{"compound": "thoreaulite (SnTa₂O₆)", "system": "Snᵢ migration, ion charge: 2, path: the easiest", "method": "ML-r²SCAN on a learned potential's paths", "Em [eV]": 0.78}
{"compound": "GaAl₈N₉", "space_group": "Pna2₁", "system": "Al vacancy migration, ion charge: 2, path: the easiest", "method": "ML-r²SCAN on a learned potential's paths", "Em [eV]": 2.14}
{"compound": "FeCoSi", "space_group": "P6₃/mmc", "system": "Siᵢ migration, path: the easiest", "method": "ML-r²SCAN on a learned potential's paths", "Em [eV]": 0.85}
{"compound": "Ca7MgSn4O16", "space_group": "C2", "system": "Ca migration by the vacancy mechanism, charge: 2, path: the easiest", "method": "ML-r²SCAN on a learned potential's paths", "Em [eV]": 0.97}
{"compound": "ordered Hg₀.₂₅Cd₀.₇₅Te", "space_group": "I4̄2m", "system": "Hg vacancy migration, ion charge: 1, path: the easiest", "method": "ML-HSE06 on a learned potential's paths", "Em [eV]": 1.26}
{"compound": "AlNi₃", "space_group": "P6₃/mmc", "system": "Ni vacancy migration, path: the easiest", "method": "ML-r²SCAN on a learned potential's paths", "Em [eV]": 1.22}
{"compound": "ordered ZrGe₁.₅Si₀.₅", "space_group": "Pmma", "system": "Ge vacancy migration, path: the easiest", "method": "ML-r²SCAN on a learned potential's paths", "Em [eV]": 0.38}
{"compound": "Bi2O3", "space_group": "R-3c", "system": "O migration by the vacancy mechanism, charge: -2, path: the easiest", "method": "ML-r²SCAN+U on a learned potential's paths", "Em [eV]": 0.65}
{"compound": "Ca₇In₂Sn₅Te₁₄O₆", "space_group": "I4/mmm", "system": "Ca vacancy migration, ion charge: 2, path: the easiest", "method": "ML-HSE06 on a learned potential's paths", "Em [eV]": 1.22}
{"compound": "C₂H₅O₃Re", "space_group": "P2₁/c", "system": "O vacancy migration, ion charge: -2, path: the easiest", "method": "ML-r²SCAN on a learned potential's paths", "Em [eV]": 1.04}
{"compound": "ordered Zr₀.₅Ti₀.₅CoAs", "space_group": "Cmmm", "system": "Coᵢ migration, path: the easiest", "method": "ML-r²SCAN on a learned potential's paths", "Em [eV]": 1.13}
{"compound": "La₉VFe₆N₁₉", "space_group": "Cmmm", "system": "N vacancy migration, path: the easiest", "method": "ML-r²SCAN on a learned potential's paths", "Em [eV]": 1.19}
{"compound": "AgBiO₂", "space_group": "P2₁/m", "system": "Bi vacancy migration, ion charge: 2, path: the easiest", "method": "ML-HSE06 on a learned potential's paths", "Em [eV]": 1.30}
{"compound": "Sc2WO6", "space_group": "P212121", "system": "Sc migration by the interstitial mechanism, charge: 3, path: the easiest", "method": "ML-HSE06 on a learned potential's paths", "Em [eV]": 1.15}
{"compound": "pyrochlore Bi₂Ti₂O₇", "system": "Bi vacancy migration, ion charge: 3, path: the easiest", "method": "ML-r²SCAN on a learned potential's paths", "Em [eV]": 2.06}
{"compound": "BaCuO2", "space_group": "P4/mmm", "system": "O migration by the interstitial mechanism, path: the easiest", "method": "ML-r²SCAN on a learned potential's paths", "Em [eV]": 1.29}
{"compound": "La3NiGaS7", "space_group": "P63", "system": "Ni migration by the vacancy mechanism, charge: 2, path: the easiest", "method": "ML-HSE06 on a learned potential's paths", "Em [eV]": 0.94}
{"compound": "NdTe₃", "space_group": "P6̄2m", "system": "Ndᵢ migration, path: the easiest", "method": "ML-r²SCAN+rVV10 on a learned potential's paths", "Em [eV]": 0.61}
{"compound": "PdHfS₂", "space_group": "P2₁/m", "system": "Sᵢ migration, path: the easiest", "method": "ML-r²SCAN+rVV10 on a learned potential's paths", "Em [eV]": 0.78}
{"compound": "TaTi2", "space_group": "I41/amd", "system": "Ti migration by the interstitial mechanism, path: the easiest", "method": "ML-r²SCAN on a learned potential's paths", "Em [eV]": 0.18}
{"compound": "ordered ZnTe₀.₂₅Se₀.₇₅", "space_group": "P4̄3m", "system": "Znᵢ migration, ion charge: 2, path: the easiest", "method": "ML-r²SCAN+rVV10 on a learned potential's paths", "Em [eV]": 0.47}
{"compound": "ThW6S8", "space_group": "R-3", "system": "S migration by the vacancy mechanism, charge: -2, path: the easiest", "method": "ML-r²SCAN on a learned potential's paths", "Em [eV]": 1.96}
{"compound": "Ti2CuNi8As", "space_group": "P63/mmc", "system": "Ni migration by the interstitial mechanism, path: the easiest", "method": "ML-r²SCAN on a learned potential's paths", "Em [eV]": 0.60}
{"compound": "lopezite (K₂Cr₂O₇)", "system": "K vacancy migration, ion charge: 1, path: the easiest", "method": "ML-r²SCAN on a learned potential's paths", "Em [eV]": 0.75}
{"compound": "BaO", "space_group": "Fm3̄m", "system": "O vacancy migration, ion charge: -2, path: the easiest", "method": "ML-r²SCAN on a learned potential's paths", "Em [eV]": 0.83}
{"compound": "BiVO₄", "space_group": "Cmcm", "system": "Bi vacancy migration, ion charge: 3, path: the easiest", "method": "ML-r²SCAN on a learned potential's paths", "Em [eV]": 1.96}
{"compound": "NbCo₂", "space_group": "P6₃/mmc", "system": "Co vacancy migration, ion charge: -2, path: the easiest", "method": "ML-r²SCAN+rVV10 on a learned potential's paths", "Em [eV]": 1.12}
{"compound": "KBaHfWO₅N", "space_group": "Imm2", "system": "N vacancy migration, ion charge: 2, path: the easiest", "method": "ML-r²SCAN on a learned potential's paths", "Em [eV]": 2.45}
{"compound": "NiS₂O₇", "space_group": "P2₁", "system": "Niᵢ migration, ion charge: 2, path: the easiest", "method": "ML-r²SCAN+U on a learned potential's paths", "Em [eV]": 1.34}
{"compound": "Bi2S3", "space_group": "R-3m", "system": "S migration by the vacancy mechanism, charge: -2, path: the easiest", "method": "ML-r²SCAN+rVV10 on a learned potential's paths", "Em [eV]": 1.01}
{"compound": "YLaO₃", "space_group": "Ibca", "system": "O vacancy migration, ion charge: -2, path: the easiest", "method": "ML-r²SCAN on a learned potential's paths", "Em [eV]": 0.80}
{"compound": "BaYCoMnO₅", "space_group": "Pm", "system": "O vacancy migration, path: the easiest", "method": "ML-r²SCAN on a learned potential's paths", "Em [eV]": 0.73}